Surrogate-model predictions

estimated r²SCAN+rVV10 gives orthorhombic BaTiO3(100) with a CoAsS(010) overlayer a W_sep of 0.71 J m⁻².

estimated r²SCAN+rVV10 gives Al(001) on Nb-ended Nb2AlC(0001) (remark: this method has passed no lab check, and failed one on pairs that react) a W_sep of 4.34 J m⁻².